formula & symmetry & case & functional & remark & result \\
\hline
CaZrGeF$_2$ & P3m1 & - & ML-DFT (r2SCAN) & - & static dielectric constant ε$_0$ 34.2 \\
SrH$_{18}$C$_{19}$O$_2$ & P$\bar{1}$ & for T = 300 K & ML-r²SCAN+rVV10 & - & κ$_{lat}$ without phonon-isotope scattering 1.89 W/m·K \\
orthorhombic YSi(001) on top of tetragonal Bi$_2$O$_2$Se(103) & - & - & ML-r²SCAN+rVV10 & this method failed a lab check & work of separation per unit area 1.63 J m-2 \\
tetragonal Ti$_3$Ge(101) on trigonal HfSe$_2$(0001) & - & - & ML-r²SCAN+rVV10 with HSE06 band edges & this method failed a lab check & n-type barrier height 0.18 eV \\
Li$_2$MgSnTe$_3$Se & Pc & - & ML-DFT (r2SCAN) & - & K$_0$ 26.6 GPa \\
potassium barium iridium oxide KBa$_2$IrO$_6$ & I4/mmm & - & ML-r²SCAN+rVV10 & - & effective mass of a hole (m*$_h$) 6.4 mₑ \\
(100) TlSbP$_2$S$_6$ surface & P2$_1$ & - & ML-DFT (r2SCAN) & - & IP 6.23 eV \\
intermetallic ScHfPdCu & F$\bar{4}$3m & - & ML-DFT (r2SCAN) & - & estimated band gap 0.00 eV \\
Ge–Mg–O glass (28.8 at.% Ge, 6.8 at.% Mg and 64.4 at.% O) & - & - & ML-r²SCAN with HSE06's shift & a learned potential made the glass; this method failed a lab check & estimated Tauc optical gap 4.26 eV \\
Li6ZnGa & P-6m2 & - & ML-DFT (r2SCAN) & - & K$_0$ 25.5 GPa \\
ML PtS$_2$/Nb$_2$CS$_2$ interface & - & - & ML-r²SCAN+rVV10 & - & ideal work of separation (unrelaxed) 0.29 J m-2 \\
ErH2–GaAs(110) interface & - & - & ML-DFT (r2SCAN) & - & specific interface energy γ$_i$ 0.14 J m-2 \\